Properties predicted by machine learning (not simulated directly).

a Ta$_{3}$Bi/amorphous HfSiO$_{4}$ stack was studied in ML-DFT (r2SCAN) (remark: a learned potential made the glass), where its unrelaxed work of separation equals 0.40 J/m².
CaAlBi in P4/nmm was studied in ML-r2SCAN, quasi-harmonic to first order, where its mean linear thermal expansion at 300 K by r2SCAN equals 19.6 10⁻⁶/K.
a-Ge$_{24}$Sb$_{22}$Te$_{33}$Se$_{21}$ was studied in ML-hybrid DFT (HSE06) (remark: a learned potential made the glass), where its predicted gap without tail states equals 1.41 eV.
The (321) surface of Ti3Pt in Pm-3n was studied in ML-RPBE, where its adsorption energy of C by RPBE equals 0.53 eV.
F on Te's site in Bi2Mg9Te6 in C2 (in the growth that favours it most) was studied in ML-r2SCAN+rVV10 with HSE06 band edges (remark: further charges may be stable), where its formation energy with Fermi level in mid gap equals 1.50 eV.
Within ML-r2SCAN+rVV10 with HSE06 band edges, S$_\text{i}$ in S1 Se1 W1 in P-6m2 (remark: further charges may be stable) is found to have a transition level above valence band (0/-1) of 1.17 eV.
K4SnO4 in P-1 was studied in ML-DFT (r2SCAN), where its static dielectric constant equals 7.2.
Within ML-DFT (r2SCAN), an isolated Ag impurity in Sc in P6$_{3}$/mmc is found to have a heat of solution from its element of -0.12 eV.
Within ML-DFT (r2SCAN), Co$_{72}$Hf$_{22}$Zr$_{6}$ amorphous alloy (remark: a learned potential made the glass; the modulus is about 15% above a fully relaxed glass's) is found to have a Young's modulus of 134 GPa.
GeSi4H2Cl in C2/m was studied in ML-r2SCAN+rVV10, where its bulk modulus equals 28.0 GPa.
Within ML-DFT (r2SCAN), the (111) Al9 Pd4 Y11 surface in Cmmm is found to have a work function of 3.34 eV.
a-Ge$_{12}$Te$_{52}$Se$_{36}$ was studied in ML-r2SCAN with HSE06's shift (remark: a learned potential made the glass; this method failed a lab check), where its predicted Tauc gap equals 0.82 eV.